Surrogate-model predictions

According to ML-predicted HSE06 hybrid DFT, Y on Hf's site next to a vacancy of Hf in monoclinic HfO2 (space group P21/c) (remark: shallow levels aren't counted) has a transition level above valence band (0/-1) of 1.11 eV.